crystal, symmetry, theory, remark, result
cubic Lu2Pd3S6(110) surface, "Im-3m, #229", ML-DFT (r2SCAN), -, surface energy per unit area 0.8 J/m^2
amorphous Ti-Ta-O (cation ratio Ti:Ta = 74:26), -, ML-r2SCAN+rVV10, a learned potential made the glass, ΔE_form -3.2 eV per atom
MgGe3O4, Fm-3m, ML-hybrid DFT (HSE06), -, predicted VBM–CBM gap 2.2 eV
amorphous Ge17Sb16Se56S11, -, ML-r2SCAN+rVV10, a learned potential made the glass, ρ 4.4 g cm⁻³
Ag3Pd4Pt2Au3N4, C2/m, ML-DFT (r2SCAN), -, incompressibility 155 GPa
Ag (001) coating on NbO (110), -, ML-r2SCAN+rVV10, this method failed a lab check, work of separation 2.1 J/m^2
monoclinic ZrTi4Co, "C2/m, #12", ML-DFT (PBEsol), -, formation energy per atom -0.1 eV per atom
monoclinic CsZr2Cl7, "P21/m, #11", ML-r2SCAN+rVV10, -, conduction-band effective mass 6 m₀